Estimates from a network trained on simulations for real and hypothetical materials:

Rb₂CaUSe₄ (space group P2/m) | ML-r2SCAN+rVV10 | predicted E_gap: 0.58 eV
Al2GeSiTe6 (space group P-31m) | ML-r2SCAN+rVV10 | predicted E_gap: 0.63 eV
Sr₂La₃Ca₂Nb₂P₂N₇ (space group I4/mmm) | ML-r2SCAN | predicted E_gap: 0.17 eV
Pt3TiO8 (space group P-1) | ML-r2SCAN+U | predicted E_gap: 0.97 eV
La2YCu9 (space group R-3m) | ML-r2SCAN | predicted E_gap: 0.00 eV
C₁₁H₁₂OS₂ (space group P1̄) | ML-r2SCAN+rVV10 | predicted E_gap: 2.48 eV
Ba₁₂Ta₁₂Si₁₉Ge₃ (space group I4/mmm) | ML-r2SCAN | predicted E_gap: 0.00 eV
Ag2InAlO4 (space group P3) | ML-r2SCAN | predicted E_gap: 0.57 eV
BaFeGe₂O₆ (space group P6₃/mcm) | ML-r2SCAN+U | predicted E_gap: 1.85 eV
Sr₄SiPb₁₀S₁₆ (space group P1̄) | ML-r2SCAN+rVV10 | predicted E_gap: 1.75 eV
FrFeSiO₄ (space group Pnma) | ML-r2SCAN | predicted E_gap: 2.23 eV
Co6(BO3)5F3 (space group P63/m) | ML-r2SCAN | predicted E_gap: 1.01 eV
Ra₂Ta₃Cu₅Rh₂ (space group P3̄1m) | ML-r2SCAN | predicted E_gap: 0.00 eV
V₂Cd(SeO₄)₂·2H₂O (space group P2₁/c) | ML-r2SCAN | predicted E_gap: 2.57 eV
CuP₂N₃H₂ (space group P2₁) | ML-r2SCAN+rVV10 | predicted E_gap: 2.56 eV
NaTaCrN4 (space group Pna21) | ML-r2SCAN | predicted E_gap: 1.50 eV
Zr₂NiPdSn₂ (space group Pm) | ML-r2SCAN | predicted E_gap: 0.38 eV
SrEu(OH)₂I₂ (space group Cm) | ML-r2SCAN | predicted E_gap: 0.90 eV
YbFe₉Si₁₃ (space group Cmmm) | ML-r2SCAN | predicted E_gap: 0.00 eV
TlBaSn2O6 (space group Fm-3m) | ML-r2SCAN+rVV10 | predicted E_gap: 0.00 eV
Ti₈Zn₃Ge₁₆Ir₄Rh₉ (space group P1̄) | ML-r2SCAN | predicted E_gap: 0.00 eV
Ni₄Cr₃ (space group Cm) | ML-r2SCAN | predicted E_gap: 0.00 eV
Sc₂Mn₅B₄ (space group P4/mbm) | ML-r2SCAN | predicted E_gap: 0.00 eV
In16BGe15 (space group I-43m) | ML-r2SCAN+rVV10 | predicted E_gap: 0.00 eV